Rough figures, taken from calculations and perturbed at random.

For reference, the approximate r2SCAN meta-GGA (-2/-4) transition level above the valence band for a complex of substitutional silicon on the lanthanum site and a lanthanum vacancy in hexagonal La₂O₃ (#164) (remark: the host may rearrange around Si_La–v_La(-4); Si_La–v_La(-4) may not be converged; Si_La–v_La can rearrange into a lower defect) is 4.36 eV.
Next is a complex of substitutional aluminum on the silicon site and substitutional aluminum on the silicon site in Si₂N₂O (#36), where approximate HSE06 hybrid DFT puts the binding energy (neutral defects, positive = bound) at 0.4 eV.
Turning to a complex of substitutional silicon on the indium site and an indium vacancy in bixbyite In₂O₃ (#206) (remark: the host may rearrange around Si_In–v_In(+1)), the approximate HSE06 hybrid DFT (+1/-2) transition level below the conduction band amounts to about 0.72 eV.
Note on Si on Al's site next to a vacancy of O in alpha-Al2O3 (R-3c) (remark: Si_Al–v_O can rearrange into a lower defect): binding energy (neutral defects, positive = bound) with approximate HSE06 hybrid DFT is 1.6 eV.
The approximate r2SCAN (VASP, relaxed, spin orbit: False) number for the electron SBH shift of substitutional In on Si site 4 of plane 4, with 4 Si nearest neighbors, in sample 4 of an amorphous Mo₀.₃₃Si₀.₆₇ contact to Si is 0.26 eV.
Note on vacancy-mediated silicon diffusion on the ruthenium sublattice in hcp Ru: formation energy of a vacancy with approximate r2SCAN meta-GGA is about 3.20 eV.
Approximate HSE06 hybrid DFT migration barrier within the (0 0 1) plane for hafnium diffusing interstitially in 4H-SiC (+4 charge state): about 2.55 eV.
Going by approximate HSE06 hybrid DFT, the metastable (0/-1) acceptor level below the conduction band for In on Hf's site next to interstitial H in monoclinic HfO2 (P21/c) should be -0.20 eV.
The approximate HSE06 hybrid DFT data give the metastable (-1/-2) double acceptor level below the conduction band for a complex of substitutional lanthanum on the hafnium site and substitutional scandium on the hafnium site in monoclinic HfO₂ (#14) as 4.39 eV.
Going by approximate HSE06 hybrid DFT, the ΔE_seg (GaN bulk → interface) for substitutional O on the N site at the AlN/GaN(0001) interface (2.85×10¹⁴ per cm²) should be 0.1 eV.
For a system consisting of S migration by the interstitial mechanism in InGaZnO4 (P2/m, ordered crystalline, charge +2), the approximate HSE06 hybrid DFT migration barrier Em in the [0 1 0] direction is about 1.4 eV.
The table lists the approximate r2SCAN with HSE06 band edges φBp for a CoGa/AlN (0001̄) Schottky junction (remark: this method failed its lab check) as 3.86 eV.
The approximate r2SCAN meta-GGA value of the energy to move the impurity from the main interface site to the Ga site in the fourth atomic layer of In₀.₅Ga₀.₅P for substitutional Zn on the Al, Ga or In site at the In₀.₅Al₀.₅P/In₀.₅Ga₀.₅P(001) heterointerface (1.55×10¹⁴ per cm²) is about -0.01 eV.
